ML estimates for possibly hypothetical materials (not first-principles results).

[ML-r2SCAN meta-GGA] SmSrNa₃F₁₀ (P1̄): elastic shear modulus = 23.7 GPa
[ML-r2SCAN meta-GGA] ZrY₃O (R3m): elastic shear modulus = 36.3 GPa